Formula & Space group & System & Functional & Remark & Result \\
\hline
orthorhombic BaLaPt$_{2}$In$_{4}$ & No. 38 & - & ML-r2SCAN meta-GGA & - & interband ε2 (1.25 eV) 24.0 \\
trigonal SrPtF$_{6}$ & No. 163 & T/K = 300 & ML-r2SCAN meta-GGA & - & lattice thermal conductivity (c) 1.13 W/(m K) \\
orthorhombic OsAlSb & No. 64 & - & ML-r2SCAN+rVV10 & - & cohesive energy 5.18 eV/atom \\
tetragonal RuAl$_{14}$ & No. 136 & - & ML-r2SCAN meta-GGA & - & resistivity times mean free path along worst axis 17.3 ×10⁻¹⁶ Ω m² \\
trigonal MoZrTeO$_{6}$ & No. 163 & - & ML-r2SCAN meta-GGA & - & vibrational free energy (100 K) 61.4 meV/atom \\
orthorhombic Sr$_{3}$YbPaP$_{2}$O$_{11}$ & No. 19 & - & ML-r2SCAN meta-GGA & - & estimated least direct gap slope with log volume -0.13 eV \\
HgZnTe2 & P-4m2 & Li on Hg's site, in the growth that favours it most & ML-r2SCAN+rVV10 with HSE06 band edges & further charges may be stable & formation energy with Fermi level at valence band top (charge +1) 1.15 eV \\
orthorhombic Ba$_{3}$LaCo$_{3}$ & No. 65 & - & ML-r2SCAN meta-GGA & - & states at the Fermi level 0.615 per eV per atom \\